Surrogate-model predictions

Calculations on hexagonal ScB$_{2}$(11-20) on cubic ScPt$_{3}$(100) with ML-estimated r2SCAN+rVV10 yield an ideal work of separation of 4.4 J/m2. Calculations on Cmcm Zr3AlN(001) on Fm-3m Pt(111) with ML-estimated r2SCAN+rVV10 yield an ideal work of separation of 5.1 J/m2. With ML-estimated r2SCAN+rVV10, we obtain for orthorhombic NiGe(101) on orthorhombic ZrGe(001) an ideal work of separation of 2.65 J/m2. With ML-estimated r2SCAN+rVV10, we obtain for cubic V(100) on tetragonal V$_{3}$S(110) an ideal work of separation of 4.03 J/m2. Calculations on hexagonal CrSb(10-10) on cubic Ag(111) with ML-estimated r2SCAN+rVV10 yield an ideal work of separation of 1.34 J/m2. With ML-estimated r2SCAN+rVV10, we obtain for cubic SrMg(111) on orthorhombic Nb$_{2}$C(100) an ideal work of separation of 2.89 J/m2. With ML-estimated r2SCAN+rVV10, we obtain for orthorhombic Ti$_{6}$Ge$_{5}$(010) on rhombohedral TlBiS$_{2}$(10-11) (remark: this method failed a lab check: work of separation) an ideal work of separation of 1.33 J/m2. With ML-estimated r2SCAN+rVV10, we obtain for RuAl(110) on top of TiSi$_{2}$(010) (C54 type) (remark: this method has passed no lab check, and failed one on pairs that react) an ideal work of separation of 4.33 J/m2.